Surrogate-model predictions

Compound; Method; Remark; Work per unit area to separate the interface into two free surfaces [J/m^2]
P63/mmc Ti(0001) on R-3 MnTiO3(10-14); surrogate r²SCAN+rVV10; this method failed a lab check: work of separation; 3.3
tetragonal BaTiO3(210) deposited on cubic CdSe(110); surrogate r²SCAN+rVV10; -; 0.8
I-4 Zr3Te(110) on I41md TaAs(103); surrogate r²SCAN+rVV10; -; 3.5
Zr(10-10) deposited on Pd5B2(100); surrogate r²SCAN+rVV10; -; 4.7